Surrogate-model predictions

Zr₃Te(110) [I4̄]/CaGeN₂(001) [I4̄2d] was studied in ML-predicted r2SCAN+rVV10 (remark: this method failed a lab check: work of separation), where its interfacial work of separation equals 4.03 J m-2. Within ML-predicted r2SCAN+rVV10, W(100) [Pm3̄n]/LaPb₃(100) [Pm3̄m] is found to have an interfacial work of separation of 3.09 J m-2. Within ML-predicted r2SCAN+rVV10, Cr₅B₃(001) [I4/mcm]/PbSb₂O₆(101̄2) [P3̄1m] (remark: this method failed a lab check: work of separation) is found to have an interfacial work of separation of 3.78 J m-2. YH₂(110) [Fm3̄m]/GdTaO₄(001) [P2/c] was studied in ML-predicted r2SCAN+rVV10 (remark: this method failed a lab check: work of separation), where its interfacial work of separation equals 1.62 J m-2. Im-3m W(100) on Pm-3n Mo3Si(100) was studied in ML-predicted r2SCAN+rVV10, where its interfacial work of separation equals 5.41 J m-2. Cmcm TiSi2(001) on P63/mmc Sr(0001) was studied in ML-predicted r2SCAN+rVV10, where its interfacial work of separation equals 1.54 J m-2. Within ML-predicted r2SCAN+rVV10, Fm-3m Pd(111) on Cmce KO(111) (remark: this method failed a lab check: work of separation) is found to have an interfacial work of separation of 0.65 J m-2. Within ML-predicted r2SCAN+rVV10, WTe₂(001) [Pmn2₁]/GaN(101̄0) [P6₃mc] (remark: this method failed a lab check: work of separation) is found to have an interfacial work of separation of 0.43 J m-2.